Estimated by a model fitted to DFT

formula; symmetry; system; functional; result
theta-Al2O3; -; Na_i-Ga_Al associate; ML-predicted HSE; binding energy (positive if they attract) (between neutral defects) 0.29 eV
diamond-cubic Ge; Fd-3m; N on Ge's site next to interstitial vanadium (V, which isn't a vacancy); ML-predicted HSE; binding energy (positive if they attract) (Fermi level at the valence band's top) 1.13 eV
InGaZnO4; P2/m; Ag on Ga's site next to Nb on Zn's site, an ordered alloy; surrogate HSE; binding energy (positive if they attract) (Ag_Ga(-2) + Nb_Zn(+2) → Ag_Ga–Nb_Zn(0)) 1.52 eV
zinc-blende SiGe; F-43m; Ag on Si's site next to B on Ge's site, an ordered alloy; surrogate HSE; binding energy (positive if they attract) (between neutral defects) 0.57 eV